Estimates, from a fitted model

Columns: ML-estimated band gap [electron volts]; ML-estimated thermal conductivity [W/(m K)]
SrKAsO4: 5.4, 2.1
LuAl3B4O12: 7.3, 7.3
Cs2ZrCl4Br2: 4.0, 0.56
O0.92S0.08 (No. 148): 3.9, 1.9
Cd2Si: 0.51, 7.4
Co1.95Ni0.05SnO4: 2.6, 5.5
Ag2BiGaSe4 (No. 82): 1.0, 0.37
PbSe0.07S0.93: 0.46, 1.5
SiPt2S6 (No. 12): 1.5, 19
Na2Hg(ZrSe3)2: 1.5, 0.74
Tl0.2K0.8TbTe2: 1.8, 0.9
Co2SrO4: 1.4, 5.1
CuSb(GeSe3)2: 1.3, 1.0
ordered Si0.25Sn0.75: 0.42, 10
PrHSe: 1.9, 3.1
Sr2IrZrO6: 0.9, 2.9